compound & theory & grain-boundary segregation free energy ΔG_seg [eV] \\
\hline
Hg in W at 500 K & ML-r2SCAN & -1.79 \\